Surrogate-model predictions for materials that may not exist (not simulated directly):

| Compound | Space group | System | Theory | Remark | Result |
|---|---|---|---|---|---|
| Sn<sub>2</sub>O<sub>3</sub>F<sub>2</sub> | #2 | - | ML-r2SCAN | - | highest zone-center longitudinal optical phonon frequency 817 1/cm |
| Ag2Ga2Se3S | C2 | Ge on S's site | ML-r2SCAN+rVV10, against HSE06's band edges | - | ionization energy of the deepest defect level, measured from the nearer band edge 0.62 eV |
| ZnAuCuNi | #47 | - | ML-r2SCAN | - | volume 13.0 Å³ per atom |
| Na4Mg2Ni2Sn3 | R3 | - | ML-r2SCAN | - | elastic constant C<sub>33</sub> 67 GPa |
| a-Sc<sub>0.53</sub>La<sub>0.47</sub>O<sub>x</sub>N<sub>y</sub> (N/(N+O) = 0.46) | - | - | ML-r2SCAN with HSE06's shift | a learned potential made the glass; this method failed a lab check | n at 633 nm 2.440 |
| HgPd<sub>2</sub>Y<sub>2</sub> | #127 | - | ML-r2SCAN | - | net magnetic moment μ 0.000 μ_B/atom |
| Sn<sub>3</sub>Ca<sub>3</sub>Te<sub>8</sub>S<sub>8</sub> | #119 | - | ML-r2SCAN+rVV10 | - | interband part of Im ε(ω) at a photon energy of 3 eV 6.50 |
| Ag<sub>4</sub>KRbTe<sub>3</sub> | #1 | - | ML-r2SCAN+rVV10 and r2SCAN | - | strongest IR peak position 111 1/cm |